Estimated by a model fitted to DFT

Calculations on the SnF₃(100) (Fm3̄m)/TmOI(001) (P4/nmm) interface with surrogate r2SCAN+rVV10 yield a work of separation of 0.16 J/m². Calculations on the FePt(100) (P4/mmm)/Gd₂BiO₂(101) (I4/mmm) interface with surrogate r2SCAN+rVV10 yield a work of separation of 2.64 J/m². With surrogate r2SCAN+rVV10, we obtain for Fddd Sc2Te3(001) on R-3m KYS2(10-14) a work of separation of 0.46 J/m². Calculations on the Nb₅B₆(010) (Cmmm)/NiF₂(110) (P4₂/mnm) interface with surrogate r2SCAN+rVV10 (remark: this method failed a lab check: work of separation) yield a work of separation of 1.48 J/m². Calculations on the Nb₃B₄(001) (Immm)/IrO₂(110) (P4₂/mnm) interface with surrogate r2SCAN+rVV10 yield a work of separation of 5.02 J/m². With surrogate r2SCAN+rVV10, we obtain for the KF(100) (Fm3̄m)/HfZrO₄(001) (P2₁) [ferroelectric hafnia (100)] interface a work of separation of 0.88 J/m². Calculations on Pm-3m TaIr3(111) on R-3c Cr2O3(01-12) with surrogate r2SCAN+rVV10 (remark: this method failed a lab check: work of separation) yield a work of separation of 2.71 J/m². Calculations on the NbN(100) (Fm3̄m)/LiOH(001) (P4/nmm) interface with surrogate r2SCAN+rVV10 (remark: this method failed a lab check: work of separation) yield a work of separation of 0.63 J/m². Calculations on the ScPt₃(110) (Pm3̄m)/CaS(100) (Fm3̄m) interface with surrogate r2SCAN+rVV10 (remark: this method failed a lab check: work of separation) yield a work of separation of 1.51 J/m². With surrogate r2SCAN+rVV10, we obtain for the Zr₃Al₃C₅(0001) (P6₃/mmc)/CaCd₂P₂(0001) (P3̄m1) interface (remark: this method failed a lab check: work of separation) a work of separation of 1.35 J/m². Calculations on the IrO₂(100) (P4₂/mnm)/BN(0001) (P6₃/mmc) interface with surrogate r2SCAN+rVV10 (remark: this method failed a lab check: work of separation) yield a work of separation of 0.41 J/m². With surrogate r2SCAN+rVV10, we obtain for the Ir(100) (Fm3̄m)/CdZnTe₂(001) (P4̄m2) [zincblende (100)] interface (remark: this method failed a lab check: work of separation) a work of separation of 2.43 J/m².